Values estimated by a neural network for known or invented materials

As₁₄Cs₈MoO₄ (C2) | ML-DFT-HSE06 | estimated least direct gap: 1.42 eV
Ba34Sc3Ti (P-6m2) | ML-DFT-r2SCAN | interband ε2 (1.25 eV): 21.7
HgMnS₂ (P4̄m2), at 300 K | ML-r²SCAN+rVV10 | lattice thermal conductivity (c): 0.85 W/(m K)
Ti(101̄1)/cubic CsPbBr₃(100) | ML-r²SCAN+rVV10 with HSE06 band edges (remark: this method failed a lab check) | hole barrier: 0.64 eV
Co₅EuP₄Sc (P6₃/mmc) | ML-DFT-r2SCAN | states at Fermi level: 0.500 per eV per atom
NdO₆RhSr₂ (Fm3̄m) | ML-DFT-r2SCAN | permittivity at 633 nm (ε1): 4.5
Al₃Ga₄Hf₈Zn (P4/mmm) | ML-DFT-r2SCAN | interband ε2 (1 eV): 30.3
Ag₂Cu₃MgRh₂Y₁₂ (F4̄3m) | ML-DFT-r2SCAN | spin polarisation of current: -8 %
InNi₄Se (Cmmm) | ML-DFT-r2SCAN | states at the Fermi level: 0.676 per eV per atom
C₁₄H₁₂BBrN₂O₂ (C2/m) | ML-r²SCAN+rVV10 shifted to the HSE06 gap | Abbe number: 15.9
Ho₅Te₇ (C2/m) | ML-DFT-r2SCAN | density: 7.55 g/cm³
Pt3Zn8 (C2/m) | ML-DFT-r2SCAN | rms Fermi velocity: 9.0 ×10⁵ m/s